Approximate values from a learned model for real and hypothetical materials (not first-principles results):

Calculations on La2O2Se(0001) [P-3m1] grown on ZnSe(110) [F-43m] with ML-r2SCAN+rVV10 (remark: this method failed a lab check) yield an ideal work of separation of 0.64 J/m^2.
With ML-r2SCAN+rVV10, we obtain for BaPd(010) [Cmcm] grown on TiSi2(010) [Fddd] (remark: this method failed a lab check) an ideal work of separation of 1.40 J/m^2.
Calculations on BaF2(110) [Fm-3m] grown on Cu(110) [Fm-3m], coincidence cell 3 with ML-r2SCAN+rVV10 (remark: this method failed a lab check) yield an ideal work of separation of 0.76 J/m^2.
Calculations on Ru2Si(001) [Pnma] grown on HgF2(100) [Fm-3m] with ML-r2SCAN+rVV10 (remark: this method failed a lab check) yield an ideal work of separation of 2.90 J/m^2.
Calculations on CdGeAs2(110) [I-42d] grown on SrTiO3(100) [Pm-3m] with ML-r2SCAN+rVV10 (remark: this method failed a lab check) yield an ideal work of separation of 0.64 J/m^2.
With ML-r2SCAN+rVV10, we obtain for Pt(100) [Fm-3m] grown on CdSnAs2(100) [I-42d] (remark: this method failed a lab check) an ideal work of separation of 3.04 J/m^2.
Calculations on PdTe2(0001) [P-3m1] grown on Ti2AlC(0001) [P6_3/mmc] with ML-r2SCAN+rVV10 (remark: this method failed a lab check) yield an ideal work of separation of 3.09 J/m^2.
Calculations on Ta(110) [Im-3m] grown on CoSn(20-21) [P6/mmm] with ML-r2SCAN+rVV10 (remark: this method failed a lab check) yield an ideal work of separation of 3.97 J/m^2.
With ML-r2SCAN+rVV10, we obtain for NiGe(001) [Pnma] grown on BaMg2Bi2(0001) [P-3m1] (remark: this method failed a lab check) an ideal work of separation of 1.25 J/m^2.
Calculations on FePt(001) [P4/mmm] grown on Na(100) [Im-3m] with ML-r2SCAN+rVV10 (remark: this method failed a lab check) yield an ideal work of separation of 1.78 J/m^2.
With ML-r2SCAN+rVV10, we obtain for As(0001) [R-3m] grown on SiO2(10-10) [P3_221] (remark: this method failed a lab check) an ideal work of separation of 0.86 J/m^2.
With ML-r2SCAN+rVV10, we obtain for Fm-3m Rb2O(100) on P63/mmc InSe(0001) (remark: this method failed a lab check) an ideal work of separation of 0.38 J/m^2.
Calculations on NdMg2(100) [Fd-3m] grown on Nb(100) [Im-3m] with ML-r2SCAN+rVV10 (remark: this method failed a lab check) yield an ideal work of separation of 2.50 J/m^2.
With ML-r2SCAN+rVV10, we obtain for Cu15Si4(100) [I-43d] grown on MoTe2(0001) [P6_3/mmc] (remark: this method failed a lab check) an ideal work of separation of 0.85 J/m^2.
With ML-r2SCAN+rVV10, we obtain for BaHBr(001) [P4/nmm] grown on MoO3(100) [Pnma] (remark: this method failed a lab check) an ideal work of separation of 0.19 J/m^2.
With ML-r2SCAN+rVV10, we obtain for CuAu(001) [P4/mmm] grown on SnO(001) [P4/nmm] (remark: this method failed a lab check) an ideal work of separation of 1.44 J/m^2.
Calculations on P41212 SiO2(101) on Pnma MoO3(100) with ML-r2SCAN+rVV10 (remark: this method failed a lab check) yield an ideal work of separation of 1.09 J/m^2.
Calculations on Cmcm ZrSi2(021) on Fm-3m NiO(100) with ML-r2SCAN+rVV10 (remark: this method failed a lab check) yield an ideal work of separation of 1.55 J/m^2.
Calculations on Na(110) [Im-3m] grown on Fe3Al(100) [Fm-3m] with ML-r2SCAN+rVV10 (remark: this method failed a lab check) yield an ideal work of separation of 1.11 J/m^2.
Calculations on Ag2SiS3(10-1) [P2_1/c] grown on YSi2(10-10) [P6/mmm] with ML-r2SCAN+rVV10 (remark: this method failed a lab check) yield an ideal work of separation of 0.75 J/m^2.
Calculations on FeAl3Si2(100) [Pbcn] grown on BaNb4O6(001) [P4/mmm] with ML-r2SCAN+rVV10 (remark: this method failed a lab check) yield an ideal work of separation of 1.62 J/m^2.
With ML-r2SCAN+rVV10, we obtain for Pt(100) [Fm-3m] grown on CoNi3(001) [Pmmn] (remark: this method failed a lab check) an ideal work of separation of 4.82 J/m^2.
With ML-r2SCAN+rVV10, we obtain for W(110) [Im-3m] grown on CdCl2(0001) [R-3m], coincidence cell 2 (remark: this method failed a lab check) an ideal work of separation of 0.53 J/m^2.
With ML-r2SCAN+rVV10, we obtain for Bi2MgO6(101) [P4_2/mnm] grown on AlInN2(010) [Pmc2_1] [wurtzite (10-10)] (remark: this method failed a lab check) an ideal work of separation of 2.16 J/m^2.
Calculations on P4/mbm V3B2(110) on R3m MoS2(0001) with ML-r2SCAN+rVV10 (remark: this method failed a lab check) yield an ideal work of separation of 2.16 J/m^2.
With ML-r2SCAN+rVV10, we obtain for SrHCl(001) [P4/nmm] grown on V5Si3(100) [I4/mcm] (remark: this method failed a lab check) an ideal work of separation of 0.96 J/m^2.
With ML-r2SCAN+rVV10, we obtain for SrF2(110) [Fm-3m] grown on InSb(100) [F-43m] (remark: this method failed a lab check) an ideal work of separation of 0.40 J/m^2.
Calculations on MoP2(010) [Cmc2_1] grown on KAuO2(011) [Pmmm] with ML-r2SCAN+rVV10 (remark: this method failed a lab check) yield an ideal work of separation of 1.02 J/m^2.
Calculations on TiN(100) [Fm-3m] grown on Ba2ZnAs2(110) [Ibam] with ML-r2SCAN+rVV10 (remark: this method failed a lab check) yield an ideal work of separation of 0.56 J/m^2.
With ML-r2SCAN+rVV10, we obtain for BiInO3(110) [Pna2_1] grown on Ba3TiS5(001) [I4/mcm] (remark: this method failed a lab check) an ideal work of separation of 1.10 J/m^2.
Calculations on Pnma Li3PO4(100) on P42/mnm V8N(210), fit 4 with ML-r2SCAN+rVV10 (remark: this method failed a lab check) yield an ideal work of separation of 1.46 J/m^2.
With ML-r2SCAN+rVV10, we obtain for F-43m BN(110) on P-3m1 CaMg2N2(0001) (remark: this method failed a lab check) an ideal work of separation of 1.08 J/m^2.